All results below come from a machine-learned surrogate that estimates what the named method would give; none is a calculation or measurement. Some random noise has been added.

Density functional theory with surrogate HSE06 puts the defect-pair binding energy (all species neutral, positive for attraction) for La2O3 containing one Nb atom in place of a host La atom and substitutional Mo on the La site as nearest neighbours at 0.0 eV.
Based on surrogate HSE06, the total binding energy (energy released on assembling the neutral cluster from isolated neutral defects) for the B2P2V cluster in germanium is estimated at 3.4 eV.
The surrogate r2SCAN+rVV10 prediction for the interfacial work of separation (both surfaces relaxed, impurity retained by the one that binds it more strongly) of Al(001) on rock salt-type MgO(001) with P at a dose of 5.1e14 cm^-2 where the two meet (remark: this method failed a lab check: a work of adhesion's change between two substrates) is 0.38 J/m².
For the Ni-on-Ge substitution directly beside Ti occupying one Ge site in quartz-type GeO2, the surrogate HSE06 binding energy (energy released when two neutral defects form a neutral pair) is 0.84 eV.
The value we adopt for the surrogate HSE06 neutral-pair binding energy (positive when the pair is more stable than its separate neutral parts) of the nearest-neighbour configuration of one Sr atom in place of a host Si atom and an interstitial Hf atom in silicon is 2.7 eV.
System: a pair of adjacent defects in In0.5Ga0.5As, with In and Ga in alternate (001) planes (the real alloy is mostly random) comprising O at a site normally held by As and P on the Ga sublattice; functional: surrogate HSE06; binding energy (cost of moving the two defects far apart, all species neutral): about 1.4 eV.
The value we adopt for the surrogate HSE06 pair binding energy of SnO2 (P42/mnm) with the Ru_i defect sitting right next to the Bi_O substitutional defect (remark: all defects neutral) is about 0.7 eV.
In this work, the energy of segregation (dopant at the optimal interface site minus dopant in the semiconductor) for an extra Cl atom between lattice sites located at the Si(111)/NbCr2 (relaxed from COD 1524739) boundary (remark: an idealized interface) at the surrogate r2SCAN level is -3.09 eV.
Modelling Pb(001) on FeSi-type RhSi(110) with Mn at 4.3 atoms per nm² trapped beneath the film (remark: this method has passed no lab check, and failed one on pairs that react) with surrogate r2SCAN+rVV10, one finds that the relaxed work of adhesion is 1.72 J/m².
In this work, the relaxed interfacial work of separation for the Sn(100)/Si-ended Ti3SiC2(0001) (312 MAX structure) boundary decorated with 0.80 ML of B (remark: not checked against measurements) at the surrogate r2SCAN level is 0.8 J/m2.
